Estimates for ideal, clean interfaces

1. AgCoO2 (0001)/CsCuO (110) interface: ML-r2SCAN+rVV10 work of separation 1.1 J/m²
2. Co2Si (100)/Tc (0001) interface: ML-r2SCAN+rVV10 work of separation 4.9 J/m²
3. BaB2Se6 (001)/ScF3 (110) interface: ML-r2SCAN+rVV10 work of separation 0.5 J/m²
4. AuSn (10-11)/bcc W (110) interface: ML-r2SCAN+rVV10 work of separation 3 J/m²
5. Mo3Si (100)/bcc W (110) interface: ML-r2SCAN+rVV10 work of separation 4.9 J/m²
6. TaB2 (10-11)/Zr (10-11) interface: ML-r2SCAN+rVV10 work of separation 4.2 J/m²
7. Cu2HgSiS4 (110)/Mg2SiO4 (100) interface: ML-r2SCAN+rVV10 work of separation 0.6 J/m²
8. ScPt3 (100)/LaCuOSe (102) interface: ML-r2SCAN+rVV10 (remark: this method failed a lab check: work of separation) work of separation 1.9 J/m²
9. Pm-3m PdCu3(111) on R-3m Pt2Te3(0001): ML-r2SCAN+rVV10 work of separation 1.5 J/m²
10. BaAu2P4 (001)/Li2AgSb (110) interface: ML-r2SCAN+rVV10 work of separation 1.1 J/m²
11. Immm Ti3B4(001) on C2/m TiO(20-1): ML-r2SCAN+rVV10 work of separation 2.1 J/m²
12. TaMoN (001)/Ta2Ni (211) interface: ML-r2SCAN+rVV10 work of separation 3 J/m²